Surrogate-model predictions

Crystal; Space group; System; Theory; Remark; Result
Hf0.5Zr0.5O2 in hafnia's polar orthorhombic form, with Hf and Zr in alternate (001) planes; -; nearest-neighbor pair of substitutional Zr on the Hf sublattice and Y at a Hf site; surrogate HSE06; shallow levels aren't counted; 0/-1 level relative to the VBM 0.61 eV
diamond-cubic Ge; -; nearest-neighbor pair of a Li interstitial and an extra, interstitial Li atom; ML-HSE06; shallow levels aren't counted; (+2/0) level measured from the valence band maximum 0.63 eV
periclase (MgO); -; interstitial Cr atom next to one Cr atom in an interstitial position; ML-estimated HSE06; shallow levels aren't counted; +3/+2 level relative to the VBM 2.61 eV
β-Ga2O3; -; Sn at a site normally held by Ga paired with substitutional Ta on the Ga site at nearest-neighbour distance; ML-HSE06; shallow levels aren't counted; energy of the +2/+1 transition above the valence band top 3.46 eV
wurtzite GaN; P63mc; complex of an aluminum atom occupying a gallium site and tungsten in place of one gallium atom; ML-predicted HSE06; shallow levels aren't counted; transition level above valence band (+1/0) 2.9 eV
monoclinic HfO2; -; Ba on Hf's site next to Br on O's site; ML-HSE06; shallow levels aren't counted; thermodynamic charge transition level (+1/-1) from the valence band 1.61 eV
quartz (SiO2); P3221; Zn_Si-Zr_Si complex; estimated HSE06; shallow levels aren't counted; +1/0 level, VBM-referenced 0.12 eV
wurtzite ZnO; -; Re on Zn's site next to interstitial O; ML-HSE06; shallow levels aren't counted; thermodynamic +3/+2 level above the valence band 1.07 eV
alpha-Al2O3; -; single Hf atom replacing Al directly beside the Fe-on-Al substitution; ML-predicted HSE06; shallow levels aren't counted; transition level for +2/+1 relative to the VBM 0.69 eV
wurtzite AlN; P63mc; B_Al-O_i complex; surrogate HSE06; shallow levels aren't counted; ε(+2/+1) referenced to the valence band edge 0.3 eV
β-Si3N4; P63/m; H_i defect as a nearest neighbour of a single P atom replacing N; estimated HSE06; shallow levels aren't counted; thermodynamic +1/-1 level above the valence band 3.29 eV
diamond cubic Si; Fd-3m; Ag at a site normally held by Si as a nearest neighbour of the Na interstitial; ML-predicted HSE06; shallow levels aren't counted; thermodynamic charge transition level (-1/-2) from the valence band 1.14 eV